Estimated by a model fitted to DFT

| formula | functional | remark | result |
|---|---|---|---|
| R32 Ni3Se2(11-20) on P3221 SiO2(01-11) | ML-estimated r²SCAN+rVV10 | this method failed a lab check: work of separation | work per unit area to separate the interface into two free surfaces 1.87 J m-2 |
| P63/mmc Ti(10-11) on I-4 Ni3P(110) | ML-estimated r²SCAN+rVV10 | - | work per unit area to separate the interface into two free surfaces 4.25 J m-2 |
| Ti₆O(101̄0) on top of CaCrO₄(110) | ML-estimated r²SCAN+rVV10 | this method failed a lab check: work of separation | work per unit area to separate the interface into two free surfaces 3.26 J m-2 |
| Mo₂GaC(0001) on top of Hf₂Si(101) | ML-estimated r²SCAN+rVV10 | - | work per unit area to separate the interface into two free surfaces 4.62 J m-2 |
| LiCl(110) covered by Ce(001) | ML-estimated r²SCAN+rVV10 | this method failed a lab check: a work of adhesion's change between two substrates | reversible work per unit area to separate the interface into two free surfaces 0.6 J m-2 |
| SnSe(010) [Cmcm] on top of TlBiS₂(0001) | ML-estimated r²SCAN+rVV10 | - | work per unit area to separate the interface into two free surfaces 0.28 J m-2 |
| Rh(001) on GaN(10−10) (wurtzite structure) | ML-estimated r²SCAN+rVV10 | this method failed its lab check | reversible work per unit area to separate the interface into two free surfaces 2.92 J m-2 |
| Fe(100) on top of Bi₂O₂Se(103) | ML-estimated r²SCAN+rVV10 | this method failed a lab check: work of separation | work per unit area to separate the interface into two free surfaces 1.95 J m-2 |
| B-terminated YB₂(0001) covered by Rh(001) | ML-estimated r²SCAN+rVV10 | this method has passed no lab check, and failed one on pairs that react | reversible work per unit area to separate the interface into two free surfaces 6.26 J m-2 |
| Y₂BiO₂(103) on top of cubic NbN(100) | ML-estimated r²SCAN+rVV10 | - | work per unit area to separate the interface into two free surfaces 1.45 J m-2 |
| MoB₂(101̄4) on top of NdHg(100) | ML-estimated r²SCAN+rVV10 | - | work per unit area to separate the interface into two free surfaces 3.01 J m-2 |
| Pm-3m YbHg(110) on P6/mmm LaGa2(10-12) | ML-estimated r²SCAN+rVV10 | - | work per unit area to separate the interface into two free surfaces 1.86 J m-2 |
| RhTe(101̄1) on top of BaAgP(0001) | ML-estimated r²SCAN+rVV10 | this method failed a lab check: work of separation | work per unit area to separate the interface into two free surfaces 1.16 J m-2 |
| TaN-terminated Ta₂N(1̄21̄1) covered by Ce(111) | ML-estimated r²SCAN+rVV10 | this method has passed no lab check, and failed one on pairs that react | reversible work per unit area to separate the interface into two free surfaces 3.11 J m-2 |
| CaGe₂O₅(101̄) on top of MnF₂(100) | ML-estimated r²SCAN+rVV10 | - | work per unit area to separate the interface into two free surfaces 1.1 J m-2 |
| FePt(001) on top of trigonal La₂O₃(0001) | ML-estimated r²SCAN+rVV10 | this method failed a lab check: work of separation | work per unit area to separate the interface into two free surfaces 1.54 J m-2 |
| Pnma TiSi(210) on Pm-3m TmAu(100) | ML-estimated r²SCAN+rVV10 | - | work per unit area to separate the interface into two free surfaces 2.66 J m-2 |
| Fd-3m La2Hf2O7(110) on Fd-3m Gd2Sn2O7(110) | ML-estimated r²SCAN+rVV10 | - | work per unit area to separate the interface into two free surfaces 2.45 J m-2 |
| Zr₅Al₃C(0001) on top of LaH₂(111) | ML-estimated r²SCAN+rVV10 | - | work per unit area to separate the interface into two free surfaces 1.95 J m-2 |
| ZnTe(110) on top of AlNbO₄(110) | ML-estimated r²SCAN+rVV10 | - | work per unit area to separate the interface into two free surfaces 0.62 J m-2 |
| P63/mmc Co(0001) on Cmcm YSi(010) | ML-estimated r²SCAN+rVV10 | - | work per unit area to separate the interface into two free surfaces 2.38 J m-2 |
| CoPt(101) on top of Pd₃Te₂(010) | ML-estimated r²SCAN+rVV10 | - | work per unit area to separate the interface into two free surfaces 2.22 J m-2 |
| Ta(111) on top of NbSe₂(0001) | ML-estimated r²SCAN+rVV10 | - | work per unit area to separate the interface into two free surfaces 2.55 J m-2 |
| MgAl₂C₂(0001) on top of InAs(111)A | ML-estimated r²SCAN+rVV10 | - | work per unit area to separate the interface into two free surfaces 0.67 J m-2 |
| Cr(100) on top of MgIn₂S₄(100) | ML-estimated r²SCAN+rVV10 | this method failed a lab check: work of separation | work per unit area to separate the interface into two free surfaces 1.96 J m-2 |
| Ni₃S₂(011̄2) on top of LiBr(100) | ML-estimated r²SCAN+rVV10 | this method failed a lab check: work of separation | work per unit area to separate the interface into two free surfaces 0.56 J m-2 |
| Fm-3m Ir(111) on P-3m1 La2O2S(0001) | ML-estimated r²SCAN+rVV10 | this method failed a lab check: work of separation | work per unit area to separate the interface into two free surfaces 1.4 J m-2 |
| Ru₇B₃(0001) on top of YVO₄(100) | ML-estimated r²SCAN+rVV10 | this method failed a lab check: work of separation | work per unit area to separate the interface into two free surfaces 1.39 J m-2 |
| RuO₂(100) on top of Ni₂Si(001) | ML-estimated r²SCAN+rVV10 | - | work per unit area to separate the interface into two free surfaces 2.82 J m-2 |
| Fm-3m Co(100) on Pnma MoO3(100) | ML-estimated r²SCAN+rVV10 | this method failed a lab check: work of separation | work per unit area to separate the interface into two free surfaces 1.49 J m-2 |
| R-3m PdCoO2(01-12) on I-42m Cu2ZnGeSe4(101) | ML-estimated r²SCAN+rVV10 | this method failed a lab check: work of separation | work per unit area to separate the interface into two free surfaces 1.24 J m-2 |
| P-3m1 Ti2O(10-10) on P4/mmm TaRu(111) | ML-estimated r²SCAN+rVV10 | - | work per unit area to separate the interface into two free surfaces 5.01 J m-2 |